Estimates from a network trained on simulations for possibly hypothetical materials (not simulated directly).

ML-r2SCAN meta-GGA predicts that Sr2Hf2Zr4MoN9 (R-3m) has an energy of formation of -1.64 eV/atom. ML-r2SCAN with HSE06 band edges predicts that the V3Rh/SiGe (110) contact (remark: this method failed a lab check) has an electron barrier of 0.70 eV. ML-HSE06 hybrid DFT gives MgMnO2(100) surface (C2/m) (from the bulk band edges) an ionization energy of 4.78 eV. ML-r2SCAN meta-GGA gives Ag alloyed with Ba (T = 600 K) a free energy of segregation to grain boundaries of -1.36 eV.